Surrogate-model predictions

ML-estimated r2SCAN run on zinc-blende AlAs, -3 state of Ga on Al moving with a neighbouring V_Al finished: rate-limiting migration barrier = 1.95 eV